Formula & Theory & Unrelaxed work of separation [J/m²] \\
\hline
1L MoSSe (S side down) in contact with Rh (110) & ML-r2SCAN+rVV10 & 1.8 \\
1L ZrS$_{2}$ in contact with Ti$_{3}$C$_{2}$Cl$_{2}$ & ML-r2SCAN+rVV10 & 0.2 \\
1L PdS$_{2}$ in contact with Ni (100) & ML-r2SCAN+rVV10 & 2.7 \\
1L ZrS$_{2}$ in contact with NiAl (110) & ML-r2SCAN+rVV10 & 0.9 \\
1L WS$_{2}$ in contact with NiTe$_{2}$ & ML-r2SCAN+rVV10 & 0.3 \\
1L h-BN in contact with Ti (0001) & ML-r2SCAN+rVV10 & 1.8 \\
1L HfSe$_{2}$ in contact with PdTe$_{2}$ & ML-r2SCAN+rVV10 & 0.3 \\
1L WSSe (S side down) in contact with NbSe$_{2}$ & ML-r2SCAN+rVV10 & 0.3 \\
1L PtS$_{2}$ in contact with Y (0001) & ML-r2SCAN+rVV10 & 4.6 \\
1L BiOBr in contact with V (110) & ML-r2SCAN+rVV10 & 1.1 \\
1L BiOI in contact with Os (10$\bar{1}$0) & ML-r2SCAN+rVV10 & 0.8 \\
1L PtSe$_{2}$ in contact with Rh (111) & ML-r2SCAN+rVV10 & 1.8 \\
1L InSe in contact with HfN (100) & ML-r2SCAN+rVV10 & 2.2 \\
1L arsenene in contact with Ru (10$\bar{1}$0) & ML-r2SCAN+rVV10 & 3.6 \\
monolayer HfSe2 on Cd(10-10) & ML-r2SCAN+rVV10 & 0.4 \\
1L GeS in contact with Ru (0001) & ML-r2SCAN+rVV10 & 2.5 \\